Estimated by a model fitted to DFT

At the ML-predicted r2SCAN+rVV10 level, WN(0001)/TaO₂(100) shows a work of interfacial separation of 3.39 J m-2. At the ML-predicted r2SCAN+rVV10 level, Mo₃Ge(100)/Ca₄Bi₂O(001) (remark: this method failed a lab check: work of separation) shows a work of interfacial separation of 1.71 J m-2. At the ML-predicted r2SCAN+rVV10 level, P-6m2 TaN(10-10) on P4/mmm MnPt(001) shows a work of interfacial separation of 3.6 J m-2. At the ML-predicted r2SCAN+rVV10 level, Pm-3m LaZn(100) on Pnnm CrB4(101) shows a work of interfacial separation of 3.31 J m-2.